Machine-learning estimates, not calculations

ML-predicted DFT-HSE06 gives a Zr atom occupying a B lattice site neighboring a Lu atom occupying a B lattice site in hexagonal BN a binding energy E$_b$ (neutral defects, > 0 is attractive) of 0.95 eV.
estimated DFT-HSE06 predicts that interstitial Mn neighboring a substitutional In dopant in cubic diamond (C) (remark: shallow levels aren't counted) has a (+1/0) donor level above the valence band of 3.07 eV.
estimated DFT-HSE06 predicts that a Ga atom occupying a C lattice site neighboring a Be atom occupying a Si lattice site in 4H-SiC has a binding energy E$_b$ (($\mathrm{Be_{Si}}$-$\mathrm{Ga_{C}}$)$^{-1}$ from $\mathrm{Be_{Si}}^{-1}$ + $\mathrm{Ga_{C}}^{0}$, > 0 is attractive) of 2.12 eV.
ML-predicted DFT-HSE06 gives an Al vacancy neighboring a K atom occupying an Al lattice site in wurtzite AlN a binding energy E$_b$ (neutral defects, > 0 is attractive) of 2.94 eV.
ML-estimated DFT-HSE06 gives interstitial Cr neighboring a substitutional Te dopant in diamond cubic Si a binding energy E$_b$ (($\mathrm{Te_{Si}}$-$\mathrm{Cr_{i}}$)$^{0}$ from $\mathrm{Te_{Si}}^{0}$ + $\mathrm{Cr_{i}}^{0}$, > 0 is attractive) of 0.75 eV.
estimated DFT-HSE06 predicts that a Mn atom occupying a Zn lattice site neighboring a Cd atom occupying a Zn lattice site in InGaZnO$_4$ in P2/m (atomically ordered alloy) (remark: shallow levels aren't counted) has a (+2/+1) double donor level above the valence band of 0.46 eV.
surrogate DFT-HSE06 gives interstitial C neighboring a N atom occupying a Ge lattice site in zinc-blende SiGe (atomically ordered alloy) (remark: shallow levels aren't counted) a (0/−1) acceptor level above the valence band of 0.62 eV.
ML-predicted DFT-HSE06 predicts that Si on O's site next to interstitial K in alpha-Al2O3 in R-3c has a binding energy E$_b$ (($\mathrm{Si_{O}}$-$\mathrm{K_{i}}$)$^{-1}$ from $\mathrm{Si_{O}}^{-2}$ + $\mathrm{K_{i}}^{+1}$, > 0 is attractive) of 1.56 eV.
surrogate DFT-HSE06 predicts that a Ti atom occupying a B lattice site neighboring a Si atom occupying an As lattice site in cubic BAs in F$\bar{4}$3m has a binding energy E$_b$ (Fermi level in the middle of the gap, > 0 is attractive) of 0.69 eV.
ML-estimated DFT-HSE06 gives interstitial Cu neighboring a B atom occupying a Si lattice site in alpha-quartz SiO$_2$ (remark: shallow levels aren't counted) a (+1/0) donor level above the valence band of 2.74 eV.
ML-DFT-HSE06 predicts that interstitial Fe neighboring a F atom occupying an O lattice site in sinoite (Si$_2$N$_2$O) has a binding energy E$_b$ (neutral defects, > 0 is attractive) of 2.06 eV.
ML-predicted DFT-HSE06 gives interstitial Cu neighboring a Zn vacancy in B4 ZnO a binding energy E$_b$ (Fermi level at the conduction band minimum, > 0 is attractive) of 2.68 eV.
ML-predicted DFT-HSE06 predicts that a Nb atom occupying a Hf lattice site neighboring a N atom occupying an O lattice site in polar orthorhombic HfO$_2$ in Pca2$_1$ has a binding energy E$_b$ (neutral defects, > 0 is attractive) of 2.62 eV.
ML-estimated DFT-HSE06 gives interstitial F neighboring an As atom occupying a Se lattice site in zinc-blende ZnSe in F$\bar{4}$3m a binding energy E$_b$ (neutral defects, > 0 is attractive) of 1.01 eV.
ML-estimated DFT-HSE06 gives interstitial Li neighboring a substitutional N dopant in Ge-I a binding energy E$_b$ (Fermi level at the valence band maximum, > 0 is attractive) of 0.3 eV.
estimated DFT-HSE06 predicts that K on La's site next to Y on La's site in hexagonal La2O3 in P-3m1 (remark: shallow levels aren't counted) has a (0/−2) transition level below the conduction band of 4.11 eV.
ML-estimated DFT-r2SCAN predicts that $\mathrm{Ga_{i}}$ diffusion in ZrSiO$_4$ in I4$_1$/amd (zircon-type, charge state +1) has a migration barrier of 0.49 eV.
ML-predicted DFT-HSE06 gives a Sn atom occupying a Ge lattice site neighboring an As atom occupying a Ge lattice site in rutile GeO$_2$ in P4$_2$/mnm a binding energy E$_b$ (neutral defects, > 0 is attractive) of 0.03 eV.
ML-DFT-HSE06 predicts that a Ti atom occupying an In lattice site neighboring a Mo atom occupying an In lattice site in bixbyite In$_2$O$_3$ in Ia$\bar{3}$ (remark: shallow levels aren't counted) has a (+4/+3) transition level above the valence band of 1.4 eV.
estimated DFT-HSE06 gives an Y atom occupying a W lattice site neighboring a Ca atom occupying a W lattice site in tungstenite (WS$_2$) in P6$_3$/mmc a binding energy E$_b$ (Fermi level in the middle of the gap, > 0 is attractive) of 0.22 eV.
ML-DFT-HSE06 predicts that interstitial Na neighboring a Ge atom occupying a Ga lattice site in β-Ga$_2$O$_3$ in C2/m has a binding energy E$_b$ (Fermi level at the host's own trapped hole's level, > 0 is attractive) of -0.37 eV.
surrogate DFT-HSE06 gives Sc on Zr's site next to interstitial N in monoclinic ZrO2 in P21/c a binding energy E$_b$ (neutral defects, > 0 is attractive) of 2.48 eV.
ML-DFT-HSE06 gives Hf on Ga's site next to a vacancy of N in wurtzite GaN in P63mc a binding energy E$_b$ (Fermi level at the conduction band minimum, > 0 is attractive) of 1.16 eV.
ML-predicted DFT-r2SCAN gives $\mathrm{Sn_{i}}$ diffusion in WSe$_2$ in P6$_3$/mmc (bulk 2H, charge state +2) a migration barrier of 1.56 eV.
ML-estimated DFT-HSE06 gives interstitial O neighboring a Na atom occupying a Ga lattice site in zinc-blende GaAs in F$\bar{4}$3m a binding energy E$_b$ (Fermi level at the valence band maximum, > 0 is attractive) of 0.68 eV.
ML-predicted DFT-HSE06 predicts that a Hf vacancy neighboring a Li atom occupying a Hf lattice site in HfZrO$_4$ in Pc (atomically ordered alloy) has a binding energy E$_b$ (($\mathrm{Li_{Hf}}$-$\mathrm{V_{Hf}}$)$^{-4}$ from $\mathrm{Li_{Hf}}^{-3}$ + $\mathrm{V_{Hf}}^{-1}$, > 0 is attractive) of 0.5 eV.
estimated DFT-r2SCAN gives $\mathrm{H_{i}}$ diffusion in MoS$_2$ in P6$_3$/mmc (bulk 2H, charge state -1) a migration barrier of 1.06 eV.
surrogate DFT-HSE06 gives Au migration by the interstitial mechanism in YOF in R-3m (rhombohedral, charge -1) a migration barrier of 1.45 eV.
ML-predicted DFT-HSE06 predicts that a Zr atom occupying an Al lattice site neighboring a Ba atom occupying an Al lattice site in zinc-blende AlAs in F$\bar{4}$3m (remark: shallow levels aren't counted) has a (+1/0) donor level above the valence band of 0.5 eV.